Surrogate-model predictions

BN (space group F-43m), interstitial Co diffusion, zinc-blende, charge +1 by ML-estimated r2SCAN -> kinetic barrier to long-range diffusion 1.33 eV
β-Ga2O3, one Na atom in an interstitial position adjacent to an interstitial Li atom by ML-predicted HSE06 -> neutral binding energy -0.19 eV
InGaZnO4 (space group P2/m), substitutional La on the In site and Li on the Ga sublattice side by side, an ordered alloy by surrogate HSE06 -> binding energy of the pair in charge state -1 0.21 eV
wurtzite GaN, nearest-neighbor pair of a K interstitial and C substituting for N by ML-predicted HSE06 -> pair binding energy for a Fermi level at the valence band's top -0.06 eV
orthorhombic Si2N2O, Mn occupying one Si site and substitutional Nb on the Si site side by side by ML-HSE06 (remark: shallow levels aren't counted) -> ε(-2/-3) above the valence band maximum 5.77 eV
CaF2 (space group Fm-3m), nearest-neighbour pair of Ti on the Ca sublattice and substitutional Al on the Ca site by estimated HSE06 (remark: shallow levels aren't counted) -> position of the +2/+1 level above the VBM 5.94 eV
monoclinic HfO2 (space group P21/c), beryllium interstitial paired with a nickel interstitial by surrogate HSE06 -> fixed-charge binding energy for Be_i(+2) + Ni_i(0) → Be_i–Ni_i(+2) 0.36 eV
alpha-quartz SiO2, complex of an Y atom occupying a Si site and a vacancy on the O site by ML-predicted HSE06 -> binding energy (positive if they attract) (Fermi level at the conduction band's bottom) 0.84 eV
ZnSe (space group F-43m), Mo migration by the interstitial mechanism, zinc-blende, charge +1 by ML-HSE06 -> activation energy for migration 0.73 eV
hafnon (HfSiO4), 1NN complex of one B atom in place of a host Si atom with substitutional Mn on the Si site by estimated HSE06 -> complex binding energy for total charge -4 -0.65 eV
ZB InP, substitutional P on the In site and a single Nb atom replacing In side by side by estimated HSE06 (remark: shallow levels aren't counted) -> ε(+4/+3) above the valence band maximum 0.08 eV
ceria (CeO2), one F atom in an interstitial position adjacent to P substituting for Ce by ML-estimated HSE06 -> neutral-state association energy 3.01 eV
4H-SiC (space group P63mc), O at a site normally held by C next to the Co_i defect by ML-estimated HSE06 -> binding energy of the +1 complex 1.53 eV
Ge (space group Fd-3m), Ge-site C with an adjacent Ge vacancy carrying total charge +2, diamond-cubic by ML-predicted r2SCAN -> activation energy for migration 2.05 eV
cuprite Cu2O, In on the Cu sublattice directly beside one Co atom in an interstitial position by estimated HSE06 -> stabilization energy of the pair in In_Cu(+1) + Co_i(+1) → In_Cu–Co_i(+2) -0.58 eV
bixbyite In2O3, Ge replacing an In atom next to a Si atom occupying an O site by surrogate HSE06 -> fixed-charge binding energy (q = +5) -0.17 eV
Si, Mn(i)^+2, diamond-cubic by estimated r2SCAN -> migration barrier 0.74 eV
theta-Al2O3, Cd_Al-N_O pair by estimated HSE06 -> binding energy (positive if they attract) (Cd_Al(+1) + N_O(+2) → Cd_Al–N_O(+3)) 1.98 eV
monoclinic ZrO2, As-on-Zr substitution adjacent to substitutional Ba on the Zr site by ML-estimated HSE06 (remark: shallow levels aren't counted) -> -1/-3 level relative to the VBM 3.65 eV
wurtzite AlN, Be_Al-W_Al complex by ML-HSE06 (remark: shallow levels aren't counted) -> transition level above valence band (+2/+1) 2.12 eV
bulk 2H-MoS2, Ga substituting for Mo paired with a vacant S site by ML-predicted HSE06 -> fixed-charge binding energy (q = -1) 0.85 eV
Sc2O3, interstitial Ge atom [+2], bixbyite by ML-estimated HSE06 -> migration energy 1.68 eV
rhombohedral LaAlO3, W on the Al site beside a P atom occupying an O site by surrogate HSE06 (remark: shallow levels aren't counted) -> position of the +6/+4 level above the VBM 1.3 eV
zinc-blende ZnS, nearest-neighbor pair of an Y atom occupying a Zn site and Si on the S site by ML-HSE06 -> binding energy evaluated at the conduction band's bottom 1.04 eV